At the ML-r²SCAN level, BaNO2Pu (space group P4/mmm, no. 123) shows an electron effective mass of 7 m_0.
At the ML-HSE level, Ba2Mg9Te10 (space group P-3m1, no. 164) shows an estimated VBM–CBM gap of 0.1 eV.